Rough figures, taken from calculations and perturbed at random

4H-carborundum, Al_{Si}–F_{C} pair / approximate HSE06 / complex binding energy (positive if bound) for neutral pair from neutral constituents 3.86 eV
beta-trisilicon tetranitride, C_{Si}–O_{N} pair / approximate HSE06 / complex binding energy (positive if bound) for C_{Si}× + O_{N}• ⇌ (C_{Si}-O_{N})• 1.71 eV
θ-Al2O3 in C2/m, Hf on Al's site next to interstitial H / approximate HSE06 / complex binding energy (positive if bound) for Fermi level at the valence band maximum -0.61 eV
elemental silicon, H_{i}–O_{i} pair / approximate HSE06 / complex binding energy (positive if bound) for Fermi level at the conduction band minimum 0.91 eV
gallium monoarsenide, N_{As}–Si_{As} pair / approximate HSE06 / complex binding energy (positive if bound) for N_{As}× + Si_{As}′ ⇌ (N_{As}-Si_{As})′ -0.22 eV
wurtzite GaN in P63mc, Li on Ga's site next to Si on Ga's site / approximate HSE06 / complex binding energy (positive if bound) for Li_{Ga}′ + Si_{Ga}• ⇌ (Li_{Ga}-Si_{Ga})× 1.33 eV
hafnium zirconate in No. 7, Al_{Zr}–F_{O} pair, an ordered alloy / approximate HSE06 / complex binding energy (positive if bound) for Al_{Zr}′ + F_{O}′ ⇌ (Al_{Zr}-F_{O})′′ 0.08 eV
diamond-cubic Ge in Fd-3m, Ga on Ge's site next to a vacancy of Ge / approximate HSE06 / complex binding energy (positive if bound) for Ga_{Ge}′ + V_{Ge}× + h⁺ ⇌ (Ga_{Ge}-V_{Ge})× 0.69 eV
hafnon (hafnium(IV) silicate), Ti_{Hf}–Y_{Hf} pair / approximate HSE06 / complex binding energy (positive if bound) for Ti_{Hf}′′ + Y_{Hf}′ ⇌ (Ti_{Hf}-Y_{Hf})′′′ -0.59 eV
sinoite (disilicon dinitride oxide), Al_{Si}–C_{N} pair / approximate HSE06 / complex binding energy (positive if bound) for Al_{Si}× + C_{N}× ⇌ (Al_{Si}-C_{N})× 0.23 eV
monoclinic gallium sesquioxide, In_{Ga}–Li_{Ga} pair / approximate HSE06 (remark: the host may rearrange around In_Ga–Li_Ga(+1)) / complex binding energy (positive if bound) for In_{Ga}× + Li_{Ga}• ⇌ (In_{Ga}-Li_{Ga})• -0.46 eV
monoclinic zirconium(IV) oxide in No. 14, Hf_{Zr}–La_{Zr} pair / approximate HSE06 / complex binding energy (positive if bound) for Hf_{Zr}× + La_{Zr}× ⇌ (Hf_{Zr}-La_{Zr})× 0.25 eV
rhombohedral lanthanum aluminium oxide, V_{O}–V_{O} pair / approximate HSE06 / complex binding energy (positive if bound) for neutral pair from neutral constituents 0.22 eV
monoclinic hafnium(IV) oxide, Si_{Hf}–Si_{Hf} pair / approximate HSE06 (remark: some electrons of Si_Hf–Si_Hf(-4) may be the host's own; Si_Hf–Si_Hf(-4) may not be converged; some electrons of Si_Hf(-2) may be the host's own) / complex binding energy (positive if bound) for Si_{Hf}′′ + Si_{Hf}′′ ⇌ (Si_{Hf}-Si_{Hf})′′′′ -0.56 eV
α-quartz silicon(IV) oxide in No. 154, S_{O}–Sn_{Si} pair / approximate HSE06 (remark: S_O–Sn_Si(+3) may not be converged; S_O(+2) may not be converged; the host may rearrange around S_O(+2)) / complex binding energy (positive if bound) for S_{O}•• + Sn_{Si}× + h⁺ ⇌ (S_{O}-Sn_{Si})••• 2.48 eV
boron nitride in No. 216, Be_{B}–Mg_{B} pair / approximate HSE06 / complex binding energy (positive if bound) for Be_{B}′ + Mg_{B}× ⇌ (Be_{B}-Mg_{B})′ 0.22 eV
c-boron monoarsenide, As_{B}–H_{i} pair / approximate HSE06 / complex binding energy (positive if bound) for As_{B}• + H_{i}× ⇌ (As_{B}-H_{i})• 1.77 eV
cubic yttrium sesquioxide in No. 206, Ca_{Y}–Ca_{Y} pair / approximate HSE06 (remark: the host may rearrange around Ca_Y–Ca_Y(+1); the host may rearrange around Ca_Y(+1)) / complex binding energy (positive if bound) for Ca_{Y}× + Ca_{Y}• ⇌ (Ca_{Y}-Ca_{Y})• 0.47 eV
cubic zinc monosulfide, Al_{Zn}–Cl_{S} pair / approximate HSE06 (remark: Al_Zn–Cl_S(+2) is lower with its parts further apart) / complex binding energy (positive if bound) for Al_{Zn}• + Cl_{S}• ⇌ (Al_{Zn}-Cl_{S})•• -0.45 eV
cubic calcium difluoride, La_{Ca}–V_{F} pair / approximate HSE06 / complex binding energy (positive if bound) for La_{Ca}• + V_{F}′ ⇌ (La_{Ca}-V_{F})× 0.54 eV
MgO in Fm-3m, Li on Mg's site next to Li on Mg's site / approximate HSE06 / complex binding energy (positive if bound) for Fermi level in the middle of the gap -0.93 eV
2H-tungsten(IV) selenide in No. 194, Cl_{Se}–V_{Se} pair / approximate HSE06 / complex binding energy (positive if bound) for Fermi level in the middle of the gap 0.67 eV
α-quartz germanium(IV) oxide in No. 152, Al_{Ge}–F_{O} pair / approximate HSE06 / complex binding energy (positive if bound) for neutral pair from neutral constituents 4.98 eV
cassiterite (tin(IV) oxide), Ga_{Sn}–Ta_{Sn} pair / approximate HSE06 / complex binding energy (positive if bound) for neutral pair from neutral constituents 2.78 eV